Neural-network predictions (not first-principles results)

ML-r2SCAN+rVV10 run on PtSn(10-11) on a tetragonal GeO2(110) substrate finished: shortest nearest-neighbor distance across the interface = 2.11 Å
ML-r2SCAN+rVV10 run on HfSi(110) on a tetragonal ZrO2(001) substrate finished: shortest nearest-neighbor distance across the interface = 1.94 Å
ML-r2SCAN+rVV10 run on Ru(10-10) on a LaN(100) substrate, fit 2 finished: shortest nearest-neighbor distance across the interface = 2.04 Å
ML-r2SCAN+rVV10 run on R-3m Ba3As2O8(01-12) on P-42m AgIn5Se8(001) finished: shortest nearest-neighbor distance across the interface = 2.24 Å
ML-r2SCAN+rVV10 run on ZnWO4(010) on a ferroelectric orthorhombic HfO2(100) substrate finished: shortest nearest-neighbor distance across the interface = 2.07 Å
ML-r2SCAN+rVV10 run on Zr5Te4(110) on a Nb(100) substrate finished: shortest nearest-neighbor distance across the interface = 2.76 Å
ML-r2SCAN+rVV10 run on R-3m CdCl2(0001) on I4/mmm BaO2(001), fit 3 finished: shortest nearest-neighbor distance across the interface = 3.11 Å
ML-r2SCAN+rVV10 run on BaF2(110) on a Ga2AsP(100) [zincblende (110)] substrate finished: shortest nearest-neighbor distance across the interface = 1.97 Å
ML-r2SCAN+rVV10 run on TaIr3(110) on a Ba3Nb2O8(0001) substrate finished: shortest nearest-neighbor distance across the interface = 2.06 Å
ML-r2SCAN+rVV10 run on ScN(100) on a Si2CN4(100) substrate finished: shortest nearest-neighbor distance across the interface = 1.78 Å
ML-r2SCAN+rVV10 run on β-W(100) on a BaHBr(001) substrate, fit 2 finished: shortest nearest-neighbor distance across the interface = 2.66 Å
ML-r2SCAN+rVV10 run on Mg2Si(110) on a Sb2TeSe2(0001) substrate finished: shortest nearest-neighbor distance across the interface = 2.81 Å
ML-r2SCAN+rVV10 run on InNbO4(010) on a CaZn2P2(0001) substrate finished: shortest nearest-neighbor distance across the interface = 2.06 Å
ML-r2SCAN+rVV10 run on YOF(0001) on a Si(110) substrate, fit 2 finished: shortest nearest-neighbor distance across the interface = 1.73 Å
ML-r2SCAN+rVV10 run on K2HgO2(001) on a PbZrO3(011) substrate finished: shortest nearest-neighbor distance across the interface = 2.12 Å
ML-r2SCAN+rVV10 run on Fd-3m Si(110) on I4/mmm Ba2ZnN2(110) finished: shortest nearest-neighbor distance across the interface = 1.76 Å